Machine-learning estimates for real and hypothetical materials

We ran ML-r2SCAN+rVV10 on WO(SO4)2 (P2_1/c, no. 14) and found that its CBM effective mass is 11.7 m_0.

We ran ML-r2SCAN+U on BaCrF4 (C2/m, no. 12) and found that its CBM effective mass is 1.20 m_0.

When ordered CdTe0.75Se0.25 (P-43m, no. 215) is calculated with ML-r2SCAN, the CBM effective mass is 0.100 m_0.

When H9C10N (P2_1/m, no. 11) is calculated with ML-r2SCAN+rVV10, the CBM effective mass is 3.0 m_0.

When PtSi10N2H8Cl4 (P-1, no. 2) is calculated with ML-r2SCAN+rVV10, the CBM effective mass is 1.25 m_0.

When Mg3InN3 (P2_1/c, no. 14) is calculated with ML-r2SCAN, the CBM effective mass is 0.193 m_0.

When CsYbBr3 (Pnma, no. 62) is calculated with ML-r2SCAN+rVV10, the CBM effective mass is 0.37 m_0.

When Ba2CeNpO6 (Pc, no. 7) is calculated with ML-r2SCAN+U, the CBM effective mass is 22.0 m_0.

When PtF4 (C2/m) is calculated with ML-r2SCAN+U+rVV10, the CBM effective mass is 3.1 m_0.

We ran ML-r2SCAN on Mg7Al22O40 (Cm, no. 8) and found that its CBM effective mass is 0.46 m_0.

We ran ML-r2SCAN+U on NdCoSeO6 (P312, no. 149) and found that its CBM effective mass is 1.85 m_0.

We ran ML-r2SCAN+rVV10 on LiTl2Br3 (Pnnm, no. 58) and found that its CBM effective mass is 0.51 m_0.

When NaTl2PaS4 (P2/m, no. 10) is calculated with ML-r2SCAN+rVV10, the CBM effective mass is 4.0 m_0.

We ran ML-r2SCAN on Tl3SiO4(SeO3)2F (Pnna) and found that its CBM effective mass is 0.95 m_0.

We ran ML-r2SCAN on Ba4Cd2Ga2SbP4N (Cm, no. 8) and found that its CBM effective mass is 0.30 m_0.

When In10Br7ClF16 (P2/m) is calculated with ML-r2SCAN+rVV10, the CBM effective mass is 0.65 m_0.

We ran ML-r2SCAN+rVV10 on SrCuAsPb4Se2O5 (P2) and found that its CBM effective mass is 0.55 m_0.

When RbTaOF2Cl2 (C2, no. 5) is calculated with ML-r2SCAN+rVV10, the CBM effective mass is 3.8 m_0.

We ran ML-r2SCAN on Al2Si7C7N2 (Cmc2_1, no. 36) and found that its CBM effective mass is 0.44 m_0.

We ran ML-r2SCAN+U on Mn15O28 (P-1, no. 2) and found that its CBM effective mass is 3.8 m_0.

We ran ML-r2SCAN+rVV10 on ordered CsAuSe0.5Te0.5 (Amm2, no. 38) and found that its CBM effective mass is 0.43 m_0.

We ran ML-r2SCAN+rVV10 on FrC6OF5 (Cc) and found that its CBM effective mass is 2.72 m_0.

We ran ML-r2SCAN+rVV10 on K2LaInBr6 (P2_1/c, no. 14) and found that its CBM effective mass is 12.2 m_0.

When RaInGa3TeSe6 (C2/m, no. 12) is calculated with ML-r2SCAN+rVV10, the CBM effective mass is 0.269 m_0.

We ran ML-r2SCAN, over all directions on YAl3N4 (P2/c) and found that its CBM effective mass is 0.49 m_0.

We ran ML-r2SCAN+rVV10 on ZrSnPtSe6 (C2/m, no. 12) and found that its CBM effective mass is 0.60 m_0.

We ran ML-HSE06 with spin-orbit coupling where it matters, over all directions on EuCoTeO6 (P-31c, no. 163) and found that its CBM effective mass is 15.4 m_0.

We ran ML-r2SCAN on In5Cl4F3 (P2/c, no. 13) and found that its CBM effective mass is 0.72 m_0.

We ran ML-r2SCAN+rVV10 on Na2YCl5 (Cmcm, no. 63) and found that its CBM effective mass is 2.47 m_0.

We ran ML-r2SCAN on LiVWO6 (P-31c, no. 163) and found that its CBM effective mass is 2.8 m_0.

We ran ML-r2SCAN+rVV10 on BaSm2ZnSe5 (I4/mcm, no. 140) and found that its CBM effective mass is 0.45 m_0.

When KCuZrSe3 (P2_1/m, no. 11) is calculated with ML-r2SCAN+rVV10, the CBM effective mass is 0.72 m_0.